Rough figures, taken from calculations and perturbed at random.

The valence band lineup (film measured from the substrate) that approximate r2SCAN+rVV10 with HSE06 band edges assigns to the CsCl(110) (Pm-3m)/Cu2O(110) (Pn-3m) interface is about -2.86 eV.
For V_{O}–F_{O} in rutile germanium dioxide (P42/mnm), the lowest calculated energy vs. the NN pair (charge +3, separation 4.3 Å) expected from approximate DFT-r2SCAN is -0.1 eV.
For vacancy-mediated N diffusion on the As sublattice in ordered In0.5Ga0.5As (P-4m2, ordered zinc-blende, +1 charge state), approximate DFT-r2SCAN gives the highest saddle-point energy for solute jumps as about 2.28 eV.
When Zn_Ge or Zn_Si at the interface between Si and the Si0.75Ge0.25(001) substrate (1.66×10¹⁴/cm²) (remark: the alloy is an ordered stand-in) is treated with approximate DFT-r2SCAN, the energy difference (Ge site in the 3rd atomic plane of Si0.75Ge0.25 minus main interface site) is 0.07 eV.
Based on approximate r2SCAN+rVV10 with HSE06 band edges, the valence band lineup (bottom layer measured from the top layer) for BN/PbI2 bilayer (remark: this method failed a lab check: barrier for holes) is estimated at 0.3 eV.
For the conduction band lineup (top layer measured from the bottom layer) for BiTeI/MoS2 bilayer, the approximate r2SCAN+rVV10 with HSE06 band edges value is about -0.59 eV.
We report the approximate HSE06 with spin–orbit coupling conduction band lineup (second layer measured from the first layer) for Al0.0625Ga0.9375As0.3125P0.6875/AlP on GaP(001) as about -0.59 eV.
Going by approximate HSE06 with spin–orbit coupling, the valence band lineup (first layer measured from the second layer) for Zn0.625Mg0.375S0.625Se0.375/Hg0.375Zn0.625S0.75Se0.1875Te0.0625 on GaAs(001) should be -0.71 eV.
Applied to B for Si in plane 4 (site 1, with 4 Si as neighbours) at a contact of amorphous Ni0.50Si0.50 on Si, sample 1, approximate r2SCAN (VASP, relaxed) gives the change in n-type Schottky barrier height as about 0.60 eV.
Within approximate DFT-r2SCAN, the interfacial segregation energy relative to bulk AlAs for substitutional In on the Al or Ga site at the AlAs/GaAs(001) heterointerface (1.56×10¹⁴/cm²) comes to about -0.1 eV.
Approximate DFT-r2SCAN puts the (0/+1) donor level above the valence band for N_{O}–Fe_{Ga} in monoclinic gallium oxide at about 0.8 eV.
Approximate DFT-HSE06 | Si_{Al}–C_{O} in α-alumina | metastable (+3/+4) transition level above the valence band | 1.08 eV
Our approximate DFT-r2SCAN estimate of the interfacial segregation energy relative to bulk InP for substitutional Ge on the Ga or In site at the In0.5Ga0.5As/InP(001) heterointerface (1.43×10¹⁴/cm²) is -0.1 eV.
With approximate r2SCAN+rVV10 with HSE06 band edges, the valence band lineup (film measured from the substrate) for the PrScO3(101) (Pnma)/RbH(100) (Fm-3m) interface (remark: 4f levels left out) is -1.20 eV.
